Estimates, from a fitted model

# ML-estimated lattice parameter a [Å]; ML-estimated highest optical phonon frequency [cm⁻¹]; ML-estimated Debye temperature Θ_D [K]; ML-estimated bulk modulus B [GPa]; ML-estimated formation enthalpy [eV/atom]
Cu2NiGeTe4 (I-42m): 5.942 242 215 56 -0.17
hexagonal Cr4CuY (P6/mmm, #191): 6.170 311 368 125 0.04
rhombohedral KTbTe2 (R-3m, #166): 4.484 152 187 29.6 -1.59
tetragonal BaNi1.7Co0.3As2 (I4/mmm, #139): 4.165 251 252 68 -0.70
Tb0.4Y0.6RhIn5 (P4/mmm): 4.581 205 249 78 -0.51
cubic As6Mn3Pd20 (Fm-3m, #225): 8.55 246 221 150 -0.41
Sc2CdSi2 (P4/mbm): 7.13 383 449 94 -0.68
tetragonal Ba1.3Sr0.7SnO4 (I4/mmm, #139): 4.303 689 412 123 -2.76